ML estimates for known or invented materials:

1. LiPuF5 (C2/c): ML-r2SCAN+rVV10 shifted to the HSE06 gap birefringence (λ = 589 nm) 0.074